Surrogate-model predictions

| crystal | symmetry | system | functional | remark | result |
|---|---|---|---|---|---|
| Si-I | - | interstitial C neighboring interstitial Fe | ML-estimated HSE06 | - | complex binding energy (energy released on pairing) for C_{i}⁻ + Fe_{i}⁰ -> (C_{i}–Fe_{i})⁻ 1.47 eV |
| 4H-SiC | - | substitutional Cl impurity at the C site neighboring a substitutional O impurity at the Si site | estimated HSE06 | shallow levels aren't counted | transition level ε(2+/+) measured from the VBM 1.27 eV |
| zircon-type ZrSiO4 | - | S–vacancy pair moving on the O sublattice, +2 charge state | ML-r2SCAN | - | migration barrier 2.32 eV |
| β-Ga2O3 | C2/m | Mo on Ga's site next to interstitial Ga | ML-HSE06 | - | complex binding energy (energy released on pairing) for neutral pair from neutral constituents 0.76 eV |
| 2H-AlN | - | substitutional C impurity at the N site neighboring interstitial Cl | ML-HSE06 | - | complex binding energy (energy released on pairing) for C_{N}⁻ + Cl_{i}⁻ -> (C_{N}–Cl_{i})²⁻ -0.16 eV |
| corundum (Al2O3) | - | substitutional As impurity at the O site neighboring a substitutional W impurity at the Al site | ML-HSE06 | shallow levels aren't counted | transition level ε(2-/3-) measured from the VBM 7.77 eV |
| fluorite-type CaF2 | - | Ge–vacancy pair moving on the Ca sublattice, neutral | estimated HSE06 | - | migration barrier 1.99 eV |
| HfZrO4 | Pc | In on Hf's site next to W on Zr's site, an ordered alloy | surrogate HSE06 | shallow levels aren't counted | transition level ε(2+/+) measured down from the CBM 5.24 eV |